Machine-learning estimates, not calculations

{"compound": "m-hafnium dioxide", "system": "Nb replacing Hf next to Nb replacing Hf", "method": "surrogate DFT-HSE06", "remark": "shallow levels aren't counted", "trap level E_t − E_v (2-/-) [eV]": 4.8}
{"compound": "SiC", "space_group": "P63mc", "system": "Mg migration by the vacancy mechanism, 4H, on Si's site, paired with a vacancy of Si, charge -2", "method": "surrogate DFT-r2SCAN", "migration barrier [eV]": 3.72}
{"compound": "indium gallium zinc oxide (InGaZnO4)", "space_group": "P2/m", "system": "Na replacing Zn next to Y replacing Ga, atomically ordered alloy", "method": "ML-DFT-HSE06", "association energy (positive = bound) for Na_{Zn}^• + Y_{Ga}^× -> (Na_{Zn}–Y_{Ga})^• [eV]": 0.22}
{"compound": "LaAlO3", "space_group": "R-3c", "system": "Mn migration by the interstitial mechanism, rhombohedral, charge 0", "method": "ML-predicted DFT-r2SCAN", "migration barrier [eV]": 1.25}
{"compound": "β-gallia", "system": "Be in an interstitial position next to the Ga self-interstitial", "method": "ML-estimated DFT-HSE06", "remark": "shallow levels aren't counted", "trap level E_t − E_v (3+/5+) [eV]": 2.87}
{"compound": "zinc-blende ZnTe", "system": "Li replacing Zn next to a Te vacancy", "method": "ML-estimated DFT-HSE06", "association energy (positive = bound) for E_F at midgap [eV]": 0.79}
{"compound": "BN", "space_group": "F-43m", "system": "Mg on B's site next to a vacancy of N", "method": "ML-estimated DFT-HSE06", "association energy (positive = bound) for Mg_{B}′ + V_{N}^•• -> (Mg_{B}–V_{N})^• [eV]": 3.79}
{"compound": "bixbyite indium sesquioxide", "system": "S replacing O next to Zr replacing In", "method": "ML-predicted DFT-HSE06", "association energy (positive = bound) for S_{O}^•••••• + Zr_{In}^• -> (S_{O}–Zr_{In})^••••••• [eV]": -1.63}
{"compound": "carbon (C)", "space_group": "Fd-3m", "system": "substitutional O next to Co in an interstitial position", "method": "estimated DFT-HSE06", "association energy (positive = bound) for O_{C}′ + Co_{i}^× -> (O_{C}–Co_{i})′ [eV]": 4.75}
{"compound": "zinc-blende indium(III) phosphide", "space_group": "F-43m", "system": "Se replacing P next to C in an interstitial position", "method": "estimated DFT-HSE06", "association energy (positive = bound) for Se_{P}^• + C_{i}′ -> (Se_{P}–C_{i})^× [eV]": 0.54}
{"compound": "w-aluminium nitride", "system": "Y replacing Al next to Co in an interstitial position", "method": "ML-estimated DFT-HSE06", "association energy (positive = bound) for Y_{Al}^× + Co_{i}^•• -> (Y_{Al}–Co_{i})^•• [eV]": 0.27}
{"compound": "rutile stannic oxide", "space_group": "P4_2/mnm", "system": "Cl replacing O next to a Sn vacancy", "method": "ML-predicted DFT-HSE06", "association energy (positive = bound) for E_F at the CBM [eV]": 3.44}
{"compound": "CuAu-I ordered In0.5Ga0.5As", "system": "P replacing As next to Cl in an interstitial position, atomically ordered alloy", "method": "ML-estimated DFT-HSE06", "remark": "shallow levels aren't counted", "trap level E_t − E_v (-/+) [eV]": 0.48}
{"compound": "hexagonal La2O3", "space_group": "P-3m1", "system": "interstitial Li next to interstitial O", "method": "ML-estimated DFT-HSE06", "remark": "shallow levels aren't counted", "trap level E_t − E_v (-/+) [eV]": 1.98}
{"compound": "α-Al2O3", "space_group": "R-3c", "system": "N on O's site next to Ta on Al's site", "method": "ML-predicted DFT-HSE06", "remark": "shallow levels aren't counted", "trap level E_t − E_v (-/0) [eV]": 6.66}
{"compound": "α-quartz silicon dioxide", "system": "Ga replacing O next to Te replacing O", "method": "ML-DFT-HSE06", "association energy (positive = bound) for Ga_{O}^• + Te_{O}^• -> (Ga_{O}–Te_{O})^•• [eV]": 2.04}
{"compound": "LiTaO3", "space_group": "R3c", "system": "Au migration by the interstitial mechanism, rhombohedral, charge -1", "method": "ML-estimated DFT-r2SCAN", "migration barrier [eV]": 1.17}
{"compound": "α-germanium", "system": "substitutional Hf next to substitutional Y", "method": "ML-estimated DFT-HSE06", "association energy (positive = bound) for Hf_{Ge}^× + Y_{Ge}′ + h⁺ -> (Hf_{Ge}–Y_{Ge})^× [eV]": 0.14}
{"compound": "monoclinic zirconium oxide", "space_group": "P2_1/c", "system": "oxygen divacancy", "method": "ML-DFT-HSE06", "association energy (positive = bound) for neutral pair from neutral constituents [eV]": 0.12}
{"compound": "zinc-blende ZnS", "system": "interstitial Pd diffusion, q=+1", "method": "ML-estimated DFT-r2SCAN", "migration barrier [eV]": 0.35}
{"compound": "ordered Hf0.5Zr0.5O2", "space_group": "Pc", "system": "Al replacing Zr next to Si replacing Zr, atomically ordered alloy", "method": "ML-estimated DFT-HSE06", "association energy (positive = bound) for Al_{Zr}^• + Si_{Zr}^• -> (Al_{Zr}–Si_{Zr})^•• [eV]": 0.64}
{"compound": "hafnium orthosilicate (HfSiO4)", "space_group": "I4_1/amd", "system": "Mn replacing Si next to N in an interstitial position", "method": "ML-predicted DFT-HSE06", "association energy (positive = bound) for Mn_{Si}′′ + N_{i}′′ -> (Mn_{Si}–N_{i})′′′′ [eV]": -0.94}
{"compound": "cubic gallium(III) arsenide", "system": "Cu replacing Ga next to N in an interstitial position", "method": "surrogate DFT-HSE06", "association energy (positive = bound) for Cu_{Ga}′ + N_{i}^• -> (Cu_{Ga}–N_{i})^× [eV]": 0.86}
{"compound": "β-Si3N4", "space_group": "P63/m", "system": "As on Si's site next to interstitial K", "method": "surrogate DFT-HSE06", "association energy (positive = bound) for neutral pair from neutral constituents [eV]": 3.8}